At the ML-r2SCAN+rVV10 with HSE06 band edges level, the InGaP2(112) [P-4m2] [zincblende (110)]/HfS2(0001) [P-3m1] heterojunction shows a band offset CBM(InGaP2) − CBM(HfS2) of 1.2 eV.
According to ML-r2SCAN, triclinic MnV10ZnNi2Au8 [No. 1] has a ρλ product along the least favorable axis of 33 ×10⁻¹⁶ Ω m².
At the ML-r2SCAN level, monoclinic KNa3Li2Sb2 [No. 14] shows an elastic modulus of 33 GPa.
At the ML-r2SCAN level, rhombohedral LaRh2OGa4 [No. 146] shows an Im ε_inter at ħω = 1 eV of 29.
At the ML-r2SCAN level, cubic CoBiS [No. 198] (for T = 300 K) shows a percentage contribution of tunneling to thermal conductivity of 1.
According to ML-r2SCAN+rVV10, triclinic C7H11MnN5O7 [No. 2] has an estimated bandgap volume deformation potential α_V of 2.4 eV.
At the ML-r2SCAN level, monoclinic Ba7Zn3Ge2O14 [No. 4] shows a real part of the refractive index of 1.9.
According to ML-r2SCAN, trigonal FeCoSb2 [No. 164] has an abs(P(E_F)) of 0 %.
According to ML-r2SCAN, orthorhombic SrLa3Ga8Pt3 [No. 63] has a 700–1350 nm absorption cross section per volume of a sphere in water in the small-particle limit of 5.4 μm²/μm³.
At the ML-r2SCAN level, a tetragonal Sn3Se4O2(110) slab [No. 76] (from the bulk band edges) shows an electron affinity χ of 5.3 eV.
According to ML-r2SCAN, monoclinic ScTa(PO4)2(SO4) [No. 9] has an n-type DOS effective mass of 6 m_e.
According to ML-r2SCAN, monoclinic Nb4Ge3 [No. 15] has a reflectance at 550 nm of 51 %.
According to ML-r2SCAN, cubic MgIn3 [No. 221] has a bare Drude plasma energy of 9.0 eV.
At the ML-r2SCAN level, tetragonal Mg7Cu2AgRh2 [No. 124] shows a DOS at E_F of 0.32 per eV per atom.
According to ML-r2SCAN+U shifted to the HSE06 gap, tetragonal Mg3Mn2O4Cl2 [No. 139] has a n_o(589 nm) of 1.8.
According to ML-r2SCAN+rVV10, Li4Al2SbTe2I3 [P-4m2] has a ρ_calc of 3.9 g/cm^3.
At the ML-r2SCAN with HSE06 band edges level, C on O's site in RbAs3O8 [Cmcm] (remark: further charges may be stable) shows a (1-/0) charge transition level below the CBM of 1.1 eV.
According to ML-r2SCAN+rVV10, hexagonal Ta2Ni3Y [No. 194] has a maximum atomic magnetic moment μ_max of 0.27 μ_B.
According to ML-r2SCAN, a neutral Ir vacancy in IrCuGe2 [P4/nmm] (Ir-rich) has a formation energy before geometry optimization of 1.9 eV.
According to ML-r2SCAN+rVV10, tetragonal ThPAs [No. 139] has a longitudinal sound velocity of 4.7 km s⁻¹.
At the ML-r2SCAN level, orthorhombic Pt6Al5 [No. 65] shows a DOS at E_F of 0.23 per eV per atom.
According to ML-r2SCAN+U, CaPrMn2O5 [P4/mmm] has an Im ε_inter at ħω = 5 eV of 2.2.
At the ML-r2SCAN shifted to the HSE06 gap level, monoclinic KGeInF6 [No. 11] shows a zero-frequency electronic refractive index of 1.57.
At the ML-r2SCAN+rVV10 level, a Nb2Se9(001) [P-1]/Y3Al5O12(110) [Ia-3d] junction shows a potential step due to the interface dipole of 1.2 eV.